ML-r²SCAN gives 6H-SiC(0001) contacted by ScAs an interface energy of 2.0 J/m².

ML-r²SCAN predicts that In$_{2}$AsP(110) contacted by VCoSi has an interface energy of 1.6 J/m².

ML-r²SCAN predicts that AuCu on 4H-SiC(000-1) has an interface energy of 1.6 J/m².

ML-r²SCAN gives IrGa on CdZnTe2(110) an interface energy of 0.8 J/m².

ML-r²SCAN predicts that NiGa on AlN(10-10) has an interface energy of 2.0 J/m².

ML-r²SCAN predicts that GaP(110) contacted by Cr has an interface energy of 1.3 J/m².

ML-r²SCAN gives LaSi on InAlAs2(001) an interface energy of -0.7 J/m².

ML-r²SCAN predicts that Si(001) contacted by W$_{5}$Si$_{3}$ has an interface energy of 1.5 J/m².

ML-r²SCAN predicts that AlGaN$_{2}$(000-1) contacted by AuGa has an interface energy of 1.6 J/m².

ML-r²SCAN predicts that VPt on CdTe(110) has an interface energy of 1.2 J/m².

ML-r²SCAN predicts that Sn on AlSb(001) has an interface energy of 0.3 J/m².

ML-r²SCAN gives β-Ga$_{2}$O$_{3}$(001) contacted by ZrGe an interface energy of -1.9 J/m².